Machine-learning estimates, not calculations

Within surrogate r²SCAN+rVV10, Ga (111) on Ir3Si4 (100) is found to have an interface separation energy of 2.4 J m-2.

LaPd3 (111) on SrZnO2 (001) was studied in surrogate r²SCAN+rVV10 (remark: this method failed a lab check: work of separation), where its interface separation energy equals 1.53 J m-2.